Hi all, just a reminder that the ML-estimated heat of formation of C2O3 is -1.0 eV per atom.

The ML-estimated formation energy of potassium praseodymium magnesium fluoride (K2Pr2MgF10) is usually quoted as -3.81 eV/atom.

Slide 4: Cl3H6HoO3 at a glance
ML-estimated formation enthalpy: -1.58 eV/atom

Slide 4: GeLiO5Sb at a glance
ML-estimated enthalpy of formation from the elements: -2.04 eV/atom